# Values estimated by a neural network for materials that may not exist (not simulated directly)

Task: estimate the ML-r2SCAN meta-GGA result for Ir in Ru at 400 K.
Answer: free energy of solute segregation to grain boundaries -0.2 eV

Q: What does ML-r2SCAN meta-GGA give for the (20-25) surface of Ru2Pd3Ge [R-3m]?
A: The surface formation energy is 1.6 J/m².

Q: What does ML-r2SCAN meta-GGA give for the (100) face of TbNb5VBi [No. 25]?
A: The surface formation energy is 1.7 J/m².

Task: estimate the ML-HSE06 hybrid DFT result for Na2InAlSn4 [No. 65].
Answer: estimated band gap Eg 0.0 eV

Task: estimate the ML-HSE06 hybrid DFT result for Na2TlCrBr6 [R3].
Answer: optical permittivity ε_opt 3.8

Task: estimate the ML model of a learned potential result for amorphous Si83Ta17 oxide.
Answer: mass density 3.0 g/cc

Task: estimate the ML-r2SCAN+U result for BaLaZr2O6 [No. 36].
Answer: formation energy -3.6 eV/atom

Task: estimate the ML-r2SCAN meta-GGA result for Sc3Mg4Al [No. 71].
Answer: estimated band gap Eg 0.0 eV